{"compound": "CrCu3", "space_group": "Cmcm", "method": "ML-r2SCAN meta-GGA", "energy of cohesion [eV per atom]": 3.72}
{"compound": "Ba7SrLaMg", "space_group": "Cmc21", "method": "ML-r2SCAN meta-GGA", "energy of cohesion [eV per atom]": 2.14}
{"compound": "Ba3Y14Ag7As7Ir", "space_group": "P-1", "method": "ML-r2SCAN+rVV10", "energy of cohesion [eV per atom]": 4.62}
{"compound": "Au2Zr3S2", "space_group": "P-3m1", "method": "ML-r2SCAN meta-GGA", "energy of cohesion [eV per atom]": 5.44}